Surrogate-model predictions

[ML-predicted HSE06] 4H-SiC, O on the C site paired with Y on the C site: pair binding energy at total charge +3 = 0.59 eV